Surrogate-model predictions

Si, Cu–Co complex (Cuᵢ–Coᵢ) by surrogate HSE06 -> binding energy (positive if they attract) (between neutral defects) 0.64 eV
beta-Si₃N₄, Zr–C complex (Zr(Si)–C(N)) by surrogate HSE06 -> binding energy (positive if they attract) (C_N(+1) + Zr_Si(0) → C_N–Zr_Si(+1)) -0.3 eV
monoclinic ZrO2 (P21/c), Ga on Zr's site next to Lu on Zr's site by surrogate HSE06 -> binding energy (positive if they attract) (Fermi level at the host's own trapped hole's level) 0.91 eV
hafnon (HfSiO₄), vacancy–La complex (v(Si)–La(Hf)) by ML-HSE06 -> binding energy (positive if they attract) (La_Hf(-1) + v_Si(-4) → La_Hf–v_Si(-5)) -0.91 eV
AlN, W–C complex (W(Al)–C(Al)) by ML-predicted HSE06 -> binding energy (positive if they attract) (C_Al(-2) + W_Al(-1) → C_Al–W_Al(-3)) 1.89 eV
4H-SiC, Sb–Cl complex (Sb(Si)–Cl(C)) by estimated HSE06 -> binding energy (positive if they attract) (Cl_C(0) + Sb_Si(+1) → Cl_C–Sb_Si(+1)) 0.72 eV
CuAu-I ordered In₀.₅Ga₀.₅As (P4̄m2), vacancy–Ni complex (v(Ga)–Ni(In)), an ordered alloy by ML-HSE06 -> binding energy (positive if they attract) (Ni_In(-1) + v_Ga(-1) → Ni_In–v_Ga(-2)) 0.06 eV
HfZrO4 (Pc), In on Hf's site next to interstitial Fe, an ordered alloy by estimated HSE06 -> binding energy (positive if they attract) (In_Hf(-1) + Fe_i(+3) → In_Hf–Fe_i(+2)) 0.86 eV
zinc-blende Si₀.₅Ge₀.₅ (F4̄3m), Sn–O complex (Sn(Ge)–O(Ge)), an ordered alloy by surrogate HSE06 -> binding energy (positive if they attract) (Fermi level at the conduction band's bottom) 0.43 eV
tetragonal ZrSiO₄ (I4₁/amd), Fe–In complex (Feᵢ–In(Si)) by surrogate HSE06 -> binding energy (positive if they attract) (In_Si(-1) + Fe_i(-1) → In_Si–Fe_i(-2)) 0.08 eV
θ-Al₂O₃ (C2/m), vacancy–Sc complex (v(O)–Sc(Al)) by surrogate HSE06 -> binding energy (positive if they attract) (Sc_Al(0) + v_O(0) → Sc_Al–v_O(0)) 0.33 eV
GaN, Na–As complex (Naᵢ–As(N)) by ML-predicted HSE06 -> binding energy (positive if they attract) (Fermi level at mid-gap) 0.26 eV